# Output of a DFT surrogate for known or invented materials (not simulated directly)

We ran ML-r²SCAN on a (10-10) slab of SmPt4As in P6/mmm and found that its specific surface energy is 1.3 J/m^2.
We ran ML-r2SCAN+rVV10 on the (011) surface of Hf24Ge15Bi in Imm2 and found that its specific surface energy is 2.0 J/m^2.